Within ML-HSE06 + spin-orbit coupling, AlAs0.5P0.5/In0.3125Al0.6875As on GaAs0.5P0.5(110) (remark: this method failed a lab check) is found to have a valence-band offset (first layer minus the second layer) of -0.7 eV.